Properties predicted by machine learning (not calculations).

formula  method  remark  density ρ [g/cm³]
glassy Sc37.9Al5.4Zr1.3O31N24.4  ML-r2SCAN+rVV10  a learned potential made the glass  3.81
amorphous Hf54La32B14 oxide  ML-r2SCAN+rVV10  a learned potential made the glass  7.57